| crystal | space group | theory | remark | predicted energy band gap [eV] |
|---|---|---|---|---|
| monoclinic Mg₃ZnCdAs₆ | P2₁/c | ML-G0W0 with spin-orbit coupling | - | 1.37 |
| orthorhombic PrSeBr | Pmmn | ML-HSE06 | 4f levels left out | 3.18 |
| monoclinic ordered Zr₂.₅Ti₀.₅N₂ | Cm | ML-HSE06 | - | 0.00 |
| Sc4Mn7SnO16 | I-4m2 | ML-HSE06 | - | 1.55 |
| NiSbF5 | P-1 | ML-HSE06 | - | 5.23 |
| monoclinic RbCeBr₅ | C2/c | ML-HSE06 | - | 2.26 |
| rhombohedral Li₂MgPd₃O₈ | R3̄m | ML-HSE06 | - | 2.85 |
| monoclinic InNpO₄ | C2/c | ML-HSE06 | - | 2.95 |